Sr2Hf3O8 (R-3m) / ML-r2SCAN / m_h (∥ ab): 2.52 m_e